Task: estimate the ML-DFT-r2SCAN result for PtNiCuLa4 (space group Cc).
Answer: interband ε2 (1.25 eV) 34